* hexagonal Y2FeMg3 (No. 191): ML-r²SCAN bulk modulus K 48 GPa
* glassy 55.7Nb2O5·18.3P2O5·26.1ZrO2: ML-r2SCAN+rVV10 (remark: a learned potential made the glass) Young's modulus 66 GPa
* rhombohedral Zr2Sc3Ir (No. 166): ML-r²SCAN E_form -0.4 eV per atom
* rhombohedral Sc5As4S (No. 160): ML-r²SCAN rigidity modulus 61 GPa
* rhombohedral Li4Hf9In2Se12S6(10-11) slab (No. 166): ML-r²SCAN WF 4.1 eV
* triclinic Sm4HfAg2Te5Se4 (No. 2): ML-r²SCAN electron effective mass 0.7 m0
* P4/mmm titanium aluminide (101) covered by Fm-3m aluminum(100): ML-r2SCAN+rVV10 (remark: this method failed a lab check) interface separation energy 3.1 J/m²
* glassy Si32As23Sb15Te30: ML-r2SCAN+rVV10 (remark: a learned potential made the glass) formation energy relative to the pure elements 0.1 eV per atom
* InxGa1−xP (x = 0.3125)–MgS1−xSex (x = 0.5625) heterointerface grown on GaAs0.34P0.66(110): ML-HSE06 + SOC (remark: this method failed a lab check) ΔEv (first layer relative to the second layer) 1.5 eV
* tetragonal ErSc3Cu2B4 (No. 123): ML-r²SCAN Drude plasma frequency 3.7 eV
* cubic Be4B6O12Se (No. 217): ML-r²SCAN electron effective mass 0.7 m0
* P4/nmm Bi2OS2(001)/Pm-3m strontium titanate (100) junction: ML-r2SCAN+rVV10 with HSE06 band edges ΔEv (film relative to the substrate) 1.6 eV